Calculated results with some random noise added

Formula  Space group  Case  Method  Remark  Result
beta-Ga2O3  -  vacant gallium site next to a nitrogen-for-oxygen substitution  approximate HSE06  N_O–v_Ga can rearrange into a lower defect; v_Ga can rearrange into a lower defect  binding energy (positive if they attract) (N_O(0) + v_Ga(-3) → N_O–v_Ga(-3)) -0.15 eV
α-Al2O3  R-3c, no. 167  interstitial oxygen next to a chlorine-for-oxygen substitution  approximate HSE06  Cl_O–O_i(+5) can rearrange into a lower defect; Cl_O–O_i(+5) has rearranged away from the named sites; Cl_O–O_i(+5) may not be converged; the host may rearrange around O_i(+2)  binding energy (positive if they attract) (Cl_O(+1) + O_i(+2) + 2 h⁺ → Cl_O–O_i(+5)) -0.24 eV
hexagonal La2O3  P-3m1, no. 164  vacant lanthanum site next to a hafnium-for-lanthanum substitution  approximate HSE06  a level of Hf_La(0) may be missing  binding energy (positive if they attract) (Hf_La(0) + v_La(-3) → Hf_La–v_La(-3)) 0.62 eV
monoclinic HfO2  P2_1/c, no. 14  vacant oxygen site next to a scandium-for-hafnium substitution  approximate HSE06  -  binding energy (positive if they attract) (Sc_Hf(-1) + v_O(+2) → Sc_Hf–v_O(+1)) 1.09 eV
quartz (SiO2)  P3_221, no. 154  potassium at an interstitial site next to a carbon-for-silicon substitution  approximate HSE06  -  binding energy (positive if they attract) (C_Si(0) + K_i(0) → C_Si–K_i(0)) 2.27 eV
cubic Y2O3  Ia-3, no. 206  interstitial oxygen next to a fluorine-for-oxygen substitution  approximate HSE06  the host may rearrange around F_O–O_i(+2)  binding energy (positive if they attract) (F_O(+1) + O_i(+1) → F_O–O_i(+2)) 0.06 eV
diamond cubic Si  Fd-3m, no. 227  sulfur on a lattice site next to indium on a lattice site  approximate HSE06  -  binding energy (positive if they attract) (In_Si(-1) + S_Si(+2) → In_Si–S_Si(+1)) 1.63 eV
4H-SiC  P6_3mc, no. 186  vanadium-for-silicon substitution next to a silicon-on-carbon antisite  approximate HSE06  -  binding energy (positive if they attract) (Si_C(0) + vanadium_Si(0) → Si_C–vanadium_Si(0)) 0.48 eV
zincblende InP  -  phosphorus-on-indium antisite next to a nitrogen-for-phosphorus substitution  approximate HSE06  -  binding energy (positive if they attract) (Fermi level at mid-gap) 0.06 eV
wurtzite GaN  P6_3mc, no. 186  zinc-for-gallium substitution next to a calcium-for-gallium substitution  approximate HSE06  the host may rearrange around Ca_Ga–Zn_Ga(+1)  binding energy (positive if they attract) (Fermi level at the valence band's top) 0.84 eV
diamond-cubic Ge  Fd-3m, no. 227  sulfur on a lattice site next to boron on a lattice site  approximate HSE06  -  binding energy (positive if they attract) (between neutral defects) 0.08 eV
monoclinic ZrO2  P2_1/c, no. 14  vacant zirconium site next to a fluorine-for-oxygen substitution  approximate HSE06  the host may rearrange around F_O–v_Zr(+1); F_O–v_Zr can rearrange into a lower defect; the host may rearrange around v_Zr(0); v_Zr can rearrange into a lower defect  binding energy (positive if they attract) (F_O(+1) + v_Zr(0) → F_O–v_Zr(+1)) 0.11 eV
wurtzite AlN  -  vacant nitrogen site next to a scandium-for-aluminum substitution  approximate HSE06  -  binding energy (positive if they attract) (Sc_Al(0) + v_N(-2) → Sc_Al–v_N(-2)) 1.53 eV
rhombohedral perovskite AlLaO3  -  calcium-for-lanthanum substitution next to a calcium-for-lanthanum substitution  approximate HSE06  -  binding energy (positive if they attract) (between neutral defects) -0.35 eV
anatase TiO2  I4_1/amd, no. 141  yttrium-for-titanium substitution next to a magnesium-for-titanium substitution  approximate HSE06  the host may rearrange around Mg_Ti–Y_Ti(+1); a lower state of Mg_Ti–Y_Ti(+1) may be missing; the host may rearrange around Y_Ti(+1)  binding energy (positive if they attract) (Mg_Ti(0) + Y_Ti(+1) → Mg_Ti–Y_Ti(+1)) 0.61 eV
bixbyite In2O3  Ia-3, no. 206  vacant oxygen site next to a hafnium-for-indium substitution  approximate HSE06  -  binding energy (positive if they attract) (Hf_In(+1) + v_O(+2) → Hf_In–v_O(+3)) -1.26 eV